Machine-learning estimates, not calculations

ML-r2SCAN+rVV10 run on NbAs(103) with a ZrTe2(0001) overlayer finished: ideal work of separation = 0.53 J m-2
ML-r2SCAN+rVV10 run on ScPt3(100) with a SrGa4(103) overlayer finished: ideal work of separation = 3.25 J m-2
ML-r2SCAN+rVV10 run on CaF2(110) with a MnAl(201) overlayer (remark: this method failed a lab check: work of separation) finished: ideal work of separation = 0.83 J m-2
ML-r2SCAN+rVV10 run on Hg3S2Cl2(100) with a TiN(100) overlayer (remark: this method failed a lab check: work of separation) finished: ideal work of separation = 1.27 J m-2
ML-r2SCAN+rVV10 run on NiSi2(111) with a NdTe(100) overlayer finished: ideal work of separation = 1.56 J m-2
ML-r2SCAN+rVV10 run on CdZnTe2(001) [zincblende (100)] with a Co2MnSn(100) overlayer (remark: this method failed a lab check: work of separation) finished: ideal work of separation = 1.86 J m-2
ML-r2SCAN+rVV10 run on ZrMo2(110) with a HfSi2(010) overlayer finished: ideal work of separation = 4.81 J m-2
ML-r2SCAN+rVV10 run on BaAg5(11-21) with a NdHg(110) overlayer finished: ideal work of separation = 1.62 J m-2
ML-r2SCAN+rVV10 run on Fm-3m Pt(100) on Fd-3m Fe3O4(100) finished: ideal work of separation = 3.37 J m-2
ML-r2SCAN+rVV10 run on PrOCl(001) with a WC(10-10) overlayer (remark: this method failed a lab check: work of separation) finished: ideal work of separation = 0.42 J m-2
ML-r2SCAN+rVV10 run on BaCl2(100) with a MoB(001) overlayer (remark: this method failed a lab check: work of separation) finished: ideal work of separation = 0.67 J m-2
ML-r2SCAN+rVV10 run on NbC(110) with a Ce(001) overlayer (remark: this method has passed no lab check, and failed one on pairs that react) finished: ideal work of separation = 4.07 J m-2
ML-r2SCAN+rVV10 run on hexagonal Si3N4(10-10) with a Nb3Sn(100) overlayer (remark: this method failed a lab check: work of separation) finished: ideal work of separation = 2.79 J m-2
ML-r2SCAN+rVV10 run on Sc2Te3(001) with a SrNbO3(100) overlayer (remark: this method failed a lab check: work of separation) finished: ideal work of separation = 1.71 J m-2
ML-r2SCAN+rVV10 run on BaMoO3(110) with a Pt3Si(11-1) overlayer finished: ideal work of separation = 1.76 J m-2
ML-r2SCAN+rVV10 run on P6222 NbSi2(0001) on R-3m Y2C(0001) finished: ideal work of separation = 2.89 J m-2
ML-r2SCAN+rVV10 run on P42/mnm MgF2(101) on P-3m1 CaMg2Sb2(10-11) finished: ideal work of separation = 0.64 J m-2
ML-r2SCAN+rVV10 run on P63/mmc WB2(0001) on Pm-3m VRh3(111) finished: ideal work of separation = 5.65 J m-2
ML-r2SCAN+rVV10 run on BaNiF6(10-10) with a Ta3Al2C(100) overlayer (remark: this method failed a lab check: work of separation) finished: ideal work of separation = 4.02 J m-2
ML-r2SCAN+rVV10 run on NaF(100) with a Hf2Si(001) overlayer (remark: this method failed a lab check: work of separation) finished: ideal work of separation = 0.77 J m-2
ML-r2SCAN+rVV10 run on PbTe(100) with an InGaSb2(001) [zincblende (100)] overlayer finished: ideal work of separation = 0.68 J m-2
ML-r2SCAN+rVV10 run on I4/mcm Ta2Ni(211) on I4/mmm HfH2(101) finished: ideal work of separation = 3.56 J m-2
ML-r2SCAN+rVV10 run on CdCN2(01-12) with an YRh2(100) overlayer (remark: this method failed a lab check: work of separation) finished: ideal work of separation = 1.62 J m-2
ML-r2SCAN+rVV10 run on InSe(0001) (P-6m2) with a CaAg(010) overlayer (remark: this method failed a lab check: work of separation) finished: ideal work of separation = 0.8 J m-2
ML-r2SCAN+rVV10 run on Fm-3m Cu(100) on Pnma BaH2(100) (remark: this method failed a lab check: work of separation) finished: ideal work of separation = 1.47 J m-2
ML-r2SCAN+rVV10 run on P-3m1 CaO2H2(0001) on P63/mmc MoTe2(0001) finished: ideal work of separation = 0.28 J m-2
ML-r2SCAN+rVV10 run on Mo5Si3(101) with a W(110) overlayer (remark: this method has passed no lab check, and failed one on pairs that react) finished: ideal work of separation = 4.99 J m-2
ML-r2SCAN+rVV10 run on P42/mnm CoGa3(001) on I4/mmm WSi2(001) finished: ideal work of separation = 3.35 J m-2
ML-r2SCAN+rVV10 run on SrTiO3(110) with a ScGe(010) overlayer (remark: this method failed a lab check: work of separation) finished: ideal work of separation = 1.5 J m-2
ML-r2SCAN+rVV10 run on ZrRu(110) with a Lu(0001) overlayer finished: ideal work of separation = 3.48 J m-2
ML-r2SCAN+rVV10 run on P-3m1 PdTe2(0001) on P63/mmc K3Bi(0001) (remark: this method failed a lab check: work of separation) finished: ideal work of separation = 0.59 J m-2
ML-r2SCAN+rVV10 run on Pm-3m TmTl(111) on Pm-3m TiTc(100) finished: ideal work of separation = 3.28 J m-2